Output of a DFT surrogate for real and hypothetical materials.

We ran ML-r2SCAN+rVV10 on In0.12Sn0.07P0.81 glass (remark: a learned potential made the glass) and found that its elastic modulus is 51.4 GPa. When glassy Ni0.64Lu0.22Al0.05P0.09 is calculated with ML-DFT-r2SCAN (remark: a learned potential made the glass; the modulus is about 15% above a fully relaxed glass's), the elastic modulus is 101 GPa. When Zn0.71Ge0.18In0.11O1.235 glass is calculated with ML-r2SCAN+rVV10 (remark: a learned potential made the glass), the elastic modulus is 89 GPa. We ran ML-r2SCAN+rVV10 on Ge0.41Se0.13S0.46 glass (remark: a learned potential made the glass) and found that its elastic modulus is 25.0 GPa. When Ge0.08Sb0.22Te0.18S0.52 glass is calculated with ML-r2SCAN+rVV10 (remark: a learned potential made the glass), the elastic modulus is 19.0 GPa. When Te0.82O0.05H0.13 glass (mass density 2.255 g cm⁻³) is calculated with ML-r2SCAN+rVV10 (remark: a learned potential made the glass), the elastic modulus is 26.6 GPa. We ran ML-r2SCAN+rVV10 on amorphous Ta37S63 (remark: a learned potential made the glass) and found that its elastic modulus is 70 GPa. We ran ML-r2SCAN+rVV10 on Si0.62K0.29Al0.09O1.52 glass (remark: a learned potential made the glass) and found that its elastic modulus is 43.6 GPa. When Si0.73Zr0.23Y0.04O1.98 glass is calculated with ML-r2SCAN+rVV10 (remark: a learned potential made the glass), the elastic modulus is 70 GPa. When glassy Mo0.82Si0.18 (mass density 3.203 g cm⁻³) is calculated with ML-r2SCAN+rVV10 (remark: a learned potential made the glass), the elastic modulus is 323 GPa. When glassy W0.89Cr0.11 is calculated with ML-DFT-r2SCAN (remark: a learned potential made the glass; the modulus is about 15% above a fully relaxed glass's), the elastic modulus is 221 GPa. When Bi0.18Ge0.15Sb0.11Se0.56 glass is calculated with ML-r2SCAN+rVV10 (remark: a learned potential made the glass), the elastic modulus is 19.8 GPa. We ran ML-r2SCAN+rVV10 on amorphous Si92Al8 oxynitride with 35% N (remark: a learned potential made the glass) and found that its elastic modulus is 132 GPa. When Ga0.75Zr0.18Sn0.07O1.625 glass is calculated with ML-r2SCAN+rVV10 (remark: a learned potential made the glass), the elastic modulus is 122 GPa. When Sb0.24Se0.69S0.07 glass is calculated with ML-r2SCAN+rVV10 (remark: a learned potential made the glass), the elastic modulus is 17.2 GPa. When amorphous Ge19Si9Se72 is calculated with ML-r2SCAN+rVV10 (remark: a learned potential made the glass), the elastic modulus is 12.8 GPa.